Surrogate-model predictions

When Fe occupying one Y site and P on the Y sublattice on neighbouring sites in cubic Y2O3 is calculated with ML-estimated HSE06, the binding energy for Fe_Y(+1) + P_Y(+2) → Fe_Y–P_Y(+3) is 0.3 eV. When Na at an interstitial site directly beside Nb at a site normally held by Ga in wurtzite GaN is calculated with ML-predicted HSE06, the binding energy (positive if they attract) (Fermi level at mid-gap) is -0.78 eV.